# A fitted model's guesses for known or invented materials (not first-principles results)

ML-r2SCAN run on Na4WO5 (C2/m, no. 12), at 300 kelvin finished: isotopically pure lattice thermal conductivity = 3.14 W/(m K)
ML-r2SCAN run on TlRu(SO4)2 (R-3c, no. 167), at 300 kelvin finished: isotopically pure lattice thermal conductivity = 1.23 W/(m K)
ML-r2SCAN run on BaHfSi2O7 (C2, no. 5), at 300 kelvin finished: isotopically pure lattice thermal conductivity = 4.8 W/(m K)
ML-r2SCAN+U run on K2Mn2VO4(AsO4) (R3), at 300 K finished: isotopically pure lattice thermal conductivity = 1.34 W/(m K)
ML-r2SCAN run on Er2TiZnHg2S8 (Cc, no. 9) finished: mean lattice thermal conductivity with one isotope of each element at 300 K by the Boltzmann equation in r2SCAN = 0.81 W/(m K)
ML-r2SCAN+rVV10 run on TlIn7S12 (C2/m, no. 12), at 300 kelvin finished: isotopically pure lattice thermal conductivity = 1.28 W/(m K)
ML-r2SCAN run on Ca2TaCrGa2O10 (P-1, no. 2) finished: mean lattice thermal conductivity with one isotope of each element at 300 K by the Boltzmann equation in r2SCAN = 3.12 W/(m K)
ML-r2SCAN run on SrTiO3 (R3m, no. 160), at 300 kelvin finished: isotopically pure lattice thermal conductivity = 6.8 W/(m K)
ML-r2SCAN+rVV10 run on KBa10In3S12I3Br3 (P-1), at 300 K finished: isotopically pure lattice thermal conductivity = 0.51 W/(m K)
ML-r2SCAN run on Zn2SnSe4 (I-4, no. 82) finished: mean lattice thermal conductivity with one isotope of each element at 300 K by the Boltzmann equation in r2SCAN = 6.3 W/(m K)
ML-r2SCAN run on Na2Mg2TiGe3O11 (Pm, no. 6), at 300 kelvin finished: isotopically pure lattice thermal conductivity = 3.16 W/(m K)
ML-r2SCAN+rVV10 run on AgBiSiSe4 (P1, no. 1) finished: mean lattice thermal conductivity with one isotope of each element at 300 K by the Boltzmann equation in r2SCAN = 0.50 W/(m K)
ML-r2SCAN+rVV10 run on Zn3MnS4 (P-43m, no. 215), at 300 kelvin finished: isotopically pure lattice thermal conductivity = 24.0 W/(m K)
ML-r2SCAN run on ordered Ge0.5Si0.5P (R3m, no. 160), temperature: 300 finished: mean lattice thermal conductivity with one isotope of each element at 300 K by the Boltzmann equation in r2SCAN = 64 W/(m K)
ML-r2SCAN+rVV10 run on LuGaTe3 (Cmc2_1, no. 36) finished: mean lattice thermal conductivity with one isotope of each element at 300 K by the Boltzmann equation in r2SCAN = 2.86 W/(m K)
ML-r2SCAN run on Rb2GeW3O12 (P2), at 300 K finished: isotopically pure lattice thermal conductivity = 1.68 W/(m K)
ML-r2SCAN+rVV10 run on In2GaAlS4 (I-4), temperature: 300 finished: mean lattice thermal conductivity with one isotope of each element at 300 K by the Boltzmann equation in r2SCAN = 1.36 W/(m K)
ML-r2SCAN+rVV10 run on CsPaTl3Au2Se3S2 (P-1, no. 2), at 300 kelvin finished: isotopically pure lattice thermal conductivity = 0.36 W/(m K)
ML-r2SCAN run on ordered ZnGeSb0.5P1.5 (C2, no. 5) finished: mean lattice thermal conductivity with one isotope of each element at 300 K by the Boltzmann equation in r2SCAN = 22.0 W/(m K)
ML-r2SCAN run on YBiTe3 (R3m, no. 160), at 300 kelvin finished: isotopically pure lattice thermal conductivity = 2.15 W/(m K)
ML-r2SCAN+rVV10 run on Ga2Ag2Te2SeS (Pnma), at 300 K finished: isotopically pure lattice thermal conductivity = 0.54 W/(m K)
ML-r2SCAN+rVV10 run on Rb3AsSe3 (P2/m, no. 10) finished: mean lattice thermal conductivity with one isotope of each element at 300 K by the Boltzmann equation in r2SCAN = 0.41 W/(m K)
ML-r2SCAN+rVV10 run on RbTl3Ge4S6 (P21), temperature: 300 finished: mean lattice thermal conductivity with one isotope of each element at 300 K by the Boltzmann equation in r2SCAN = 0.36 W/(m K)
ML-r2SCAN run on Sr2BiMoPO9 (P3221), at 300 K finished: isotopically pure lattice thermal conductivity = 1.03 W/(m K)
ML-r2SCAN run on CsLuMg6Se8 (R-3m), temperature: 300 finished: mean lattice thermal conductivity with one isotope of each element at 300 K by the Boltzmann equation in r2SCAN = 5.2 W/(m K)
ML-r2SCAN run on MgTaCoZn (F-43m, no. 216), temperature: 300 finished: mean lattice thermal conductivity with one isotope of each element at 300 K by the Boltzmann equation in r2SCAN = 11.4 W/(m K)
ML-r2SCAN run on CsK2OsO4 (I-4m2, no. 119) finished: mean lattice thermal conductivity with one isotope of each element at 300 K by the Boltzmann equation in r2SCAN = 1.08 W/(m K)
ML-r2SCAN+rVV10 run on LiZrCoGe (F-43m, no. 216), temperature: 300 finished: mean lattice thermal conductivity with one isotope of each element at 300 K by the Boltzmann equation in r2SCAN = 15.6 W/(m K)
ML-r2SCAN run on LaTiO2N (I2_12_12_1, no. 24), at 300 kelvin finished: isotopically pure lattice thermal conductivity = 3.6 W/(m K)
ML-r2SCAN+U+rVV10 run on EuCrSn2F8 (P-1, no. 2), at 300 kelvin finished: isotopically pure lattice thermal conductivity = 1.29 W/(m K)
ML-r2SCAN run on Ca3Ga2Ge3O12 garnet, at 300 kelvin finished: isotopically pure lattice thermal conductivity = 7.3 W/(m K)
ML-r2SCAN run on Lu2O2Se (P-3m1, no. 164) finished: mean lattice thermal conductivity with one isotope of each element at 300 K by the Boltzmann equation in r2SCAN = 14.9 W/(m K)